Estimates, from a fitted model

# ML-estimated fundamental gap [eV]; ML-estimated modulus of compression [GPa]; ML-estimated formation enthalpy [eV per atom]; ML-estimated high-frequency dielectric constant; ML-estimated coefficient of thermal conductivity [W/(cm K)]
GaSb0.08P0.92 | 2.01 84 -0.48 10 0.269
MoPb1.2Sn0.8O5 | 2.79 53 -1.76 5.1 0.0192
As1.5Sb0.5Te3 | 0.55 35.2 -0.06 45 0.0091
Sr0.9955Pr0.003Ti0.17Zr0.83O3 | 4.19 151 -3.62 4.3 0.0343
CsSnCl0.4Br2.6 | 1.88 17.5 -1.40 5.0 0.00500
AgZn2BaTe4 | 1.14 34.7 -0.80 8 0.0060
TiFe0.02Co0.98Mo0.028O3 | 2.14 182 -2.50 5.3 0.0384
Sb0.7In1.3STe2 | 0.88 29.4 -0.35 14 0.0051
KNd2Zr3CoS13 | 1.42 48.3 -1.66 6.3 0.0128
Pnnm NaGe0.4Sn0.6InS4 | 2.63 23.4 -0.82 4.7 0.0125
Cu1.92Ag0.08GeSe3 | 0.91 62 -0.29 12 0.0121
BaTlS2 (R-3m, #166) | 2.12 34.6 -1.37 6.1 0.0095
Be4Al2SiH2O10 | 7.99 126 -2.88 2.6 0.059
PrY3Te6 | 0.79 50 -1.64 10 0.0092
Zn0.04B0.96Te0.06As0.94 | 1.77 126 -0.11 9 1.39
Ba2TbSbS6 | 1.95 52 -1.71 6.4 0.0073
Sr0.08Ba7.92Bi10B12O41 | 3.45 50 -2.37 3.9 0.0140
LiNb3(BiS3)4 | 1.03 46.3 -0.77 11 0.0080
Mo3Sb4.3Te2.7 | 0.08 99 -0.20 23 0.0306
CsTb2CuSe4 | 1.57 47.1 -1.72 6.1 0.0104
NaY3S5 (Pbam, #55) | 2.81 60 -2.24 5.5 0.0195
strontium hydroxide bromide | 5.75 29.9 -2.24 2.9 0.0224
CaCoSO | 1.68 70 -1.85 4.9 0.0349
RbTi2F7 | 5.89 57 -3.59 2.1 0.0203
Li2SrSnTe4 | 1.13 24.5 -0.98 7.0 0.0102
Tl4O3 | 1.36 27.9 -0.68 8 0.0112
Ba4Bi3S12 | 1.64 34.2 -1.15 7.2 0.0070
La3Ho2Sc5O15 | 5.75 171 -3.91 4.3 0.0265
Cu2ZnSn0.07Ge0.93S4 | 2.06 83 -0.58 6.9 0.0338
Be3As2 | 1.33 83 -0.28 9 0.162
Al4MgAs4Se | 2.23 66 -0.73 7.4 0.109
Ba3BPSe7 | 2.21 31.0 -1.35 5.3 0.0071